Learned estimates of DFT results for known or invented materials (not first-principles results):

formula, symmetry, case, method, remark, result
monolayer WS2 on Cu(110), -, -, ML-r²SCAN+rVV10 with HSE06 band edges, this method failed a lab check, n-type Schottky barrier height 0.56 eV
Na2La7O14, P-1, (001)-oriented surface, ML-r²SCAN+U, -, valence band maximum below the vacuum level 4.80 eV
nickel(111) contact to 1L-MoSSe (Se side down), -, -, ML-r²SCAN+rVV10 with HSE06 band edges, this method failed a lab check, n-type Schottky barrier height 0.92 eV
a-SiO2/a-HfO2 interface with Ca–Bi oxide interlayer (cation ratio 50:50), -, -, ML-DFT (r2SCAN), a learned potential made the glass; this method failed a lab check; the HfO2 is largely crystalline, gate threshold voltage shift -0.858 V
ZnCdSe (43.75% Zn)/GaAsSb (18.75% Sb) heterojunction (substrate: InP(001)), -, -, ML-HSE06 + spin-orbit coupling, this method failed a lab check, valence-band edge of Zn0.4375Cd0.5625Se above that of GaAs0.8125Sb0.1875 -1.11 eV
Fe2Se3, R-3c, "Se migration by the interstitial mechanism, path: the easiest", ML-HSE06 on a learned potential's paths, -, migration barrier 0.41 eV
CuZn(110) contact to 1L-ZrNCl, -, -, ML-r²SCAN+rVV10, -, work per unit area to rigidly separate the interface 0.28 J m-2
Pt3Sn, Pmmn, (100)-oriented surface, ML-r²SCAN+rVV10, -, workfunction 5.19 eV
amorphous Si73La14P13 oxide, -, -, ML-r²SCAN+rVV10, a learned potential made the glass, formation energy -3.00 eV per atom
BaY2Mg2C3, P21/m, (201)-oriented surface, ML-DFT (r2SCAN), -, workfunction 2.59 eV
Ca3BiN, Pm-3m, La on Ca's site, ML-r²SCAN with HSE06 band edges, further charges may be stable, (+/0) level relative to the valence band maximum 1.03 eV
monolayer GaS on Ru(10-11), -, -, ML-r²SCAN+rVV10 with HSE06 band edges, this method failed a lab check, n-type Schottky barrier height 0.87 eV
Cu with Mn in solid solution (700 K), -, -, ML-DFT (r2SCAN), -, free energy of grain boundary segregation -0.23 eV
Ba0.85Nb0.15O1.225 glass, -, -, ML-r²SCAN with HSE06's shift, a learned potential made the glass; this method failed a lab check, predicted band gap energy by the Tauc method 3.97 eV
Cs10K15Cu5Sb4As6, Pnma, temperature: 300, ML-DFT (r2SCAN), -, "directionally averaged lattice thermal conductivity κ_l at 300 K for a monoisotopic composition (Peierls–Boltzmann equation, r2SCAN) 0.296 W/(m·K)"
La3ZnSi2, Pnma, -, ML-DFT (r2SCAN), -, G 32.6 GPa